Machine-learning estimates, not calculations

## Pd₃B(010) covered by TiSe(10-10)
ML-predicted r2SCAN+rVV10 results
work of separation: 1.93 J/m²

## BaO₂(001) covered by Co₂Al₉(001)
ML-predicted r2SCAN+rVV10 results
remark: this method failed a lab check: work of separation
work of separation: 4.33 J/m²